Neural-network predictions for possibly hypothetical materials

ML-r2SCAN with HSE06 band edges run on CaY2ZrO6 (R3), Nb_Zr, under the most favorable growth conditions for the defect (remark: further charges may be stable) finished: formation energy with Fermi level in mid gap = -0.11 eV
an ML model of the study of a defect (r2SCAN, against HSE06's band edges) run on PbZrO3 (Pbam), interstitial H (remark: further charges may be stable) finished: defect's formation energy in mid-gap, under the growth that favours it = 0.72 eV
an ML model of the study of a defect (r2SCAN+rVV10, against HSE06's band edges) run on Ca3CdO4 (P4/mmm), Ba_O (remark: further charges may be stable) finished: defect's formation energy in mid-gap, under the growth that favours it = 6.01 eV
ML-r2SCAN+rVV10 with HSE06 band edges run on La3SnGe2Bi3S15 (Pnma), Al_Sn, under the most favorable growth conditions for the defect (remark: further charges may be stable) finished: formation energy with Fermi level in mid gap = 0.26 eV
ML-r2SCAN with HSE06 band edges run on Ag2PbSe2 (P-3m1), Br on Se's site, in the growth that favours it most (remark: further charges may be stable) finished: formation energy with Fermi level in mid gap = 0.60 eV
ML-r2SCAN+rVV10 with HSE06 band edges run on K6Na3GaSb4 (P63/mmc), Eu_i, under the most favorable growth conditions for the defect (remark: further charges may be stable) finished: formation energy with Fermi level in mid gap = 1.28 eV
ML-r2SCAN with HSE06 band edges run on Cu2Ga2SeS3 (C2), V_Ga, under the most favorable growth conditions for the defect (remark: further charges may be stable) finished: formation energy with Fermi level in mid gap = 1.66 eV
ML-r2SCAN with HSE06 band edges run on SrCN2 (R-3m), Li on Sr's site, in the growth that favours it most (remark: further charges may be stable) finished: formation energy with Fermi level in mid gap = 2.00 eV